Q: What does ML-r²SCAN+rVV10 with HSE06 band edges give for P-3m1 SrMg2As2(10-11) on I-42d CuGaS2(103), fit 2?
A: The Ev(SrMg2As2) - Ev(CuGaS2) is 0.6 eV.

Q: What does ML-r²SCAN+rVV10 with HSE06 band edges give for the orthorhombic BaZnF4 (010)/tetragonal BaTe3 (100) heterojunction?
A: The Ev(BaZnF4) - Ev(BaTe3) is -3.9 eV.